Provenance: each value below was estimated by a machine-learned model emulating the named method, and none was calculated or measured. Some random noise has been added.

For a system consisting of a complex of one vacancy and two Be and two As on adjoining lattice sites in germanium (remark: all defects neutral), the ML-predicted HSE06 total vacancy-dopant binding energy is about 4.15 eV.
At the ML-predicted HSE06 level, the pair binding strength (energy by which the neutral pair lies below its separate neutral constituents) for one vanadium atom in place of a host Si atom and a single F atom replacing Si side by side in SiGe is 1.1 eV.
If you need the overall cluster binding energy (all species neutral, positive when more stable than the fully separated parts) for a vacancy decorated with one Si and two Sn on adjacent substitutional sites in germanium, ML-predicted HSE06 gives about 1.35 eV.
For W at a site normally held by Ge as a nearest neighbour of a single Sb atom replacing Ge in Ge (Fd-3m), the neutral-state binding energy expected from ML-predicted HSE06 is 1.02 eV.
For a cluster of three As substituted next to a vacancy in germanium with an extra C atom between lattice sites attached (remark: all defects neutral), the incremental interstitial binding energy expected from ML-predicted HSE06 is about 1.5 eV.
